Learned estimates of DFT results for known or invented materials (not simulated directly).

When Zr3Ir on an a-HfSiO4 substrate is calculated with ML-r2SCAN meta-GGA (remark: a learned potential made the glass; this method failed a lab check), the effective work function is 3.89 eV.

When the SrSi6N8(010) [Imm2]/AlSb(111)A [F-43m] heterojunction, coincidence cell 2 is calculated with ML-r2SCAN+rVV10 with HSE06 band edges, the valence offset (film less substrate) is -1.70 eV.

When Si2Al (space group I4/mmm) is calculated with ML-r2SCAN meta-GGA, the plasma frequency is 6.44 eV.

We ran ML-r2SCAN+rVV10 on Zn2CaTe3 (space group Cc) and found that its energy of formation is -0.82 eV per atom.

We ran ML-r2SCAN meta-GGA on Nd3B2N4 (space group Immm) and found that its bulk modulus is 162 GPa.

We ran ML-r2SCAN meta-GGA on SrO-SiO2-Y2O3 glass (38.6 mol% SiO2 and 17 mol% Y2O3, balance SrO) (remark: a learned potential made the glass) and found that its formation energy is -3.35 eV/atom.

When Sb(0001) bonded to Sr-terminated orthorhombic perovskite-type SrZrO3(101) is calculated with ML-r2SCAN+rVV10 with HSE06 band edges, the electron barrier is 3.15 eV.

When As35Sb4Sn13Te48 glass is calculated with ML-r2SCAN+rVV10 (remark: a learned potential made the glass), the density is 5.62 g/cm³.